crystal	space group	theory	phonon free energy F$_{ph}$(600 K) [meV atom⁻¹]
RbAuCl$_{3}$	I4/mmm	ML-r2SCAN+rVV10	-229
HgS	F$\bar{4}$3m	ML-r2SCAN+rVV10	-230
BiFe$_{2}$AlO$_{6}$	Fmm2	ML-r2SCAN+U	-46
ZnTiWO$_{6}$	P$\bar{3}$1c	ML-r2SCAN meta-GGA	-42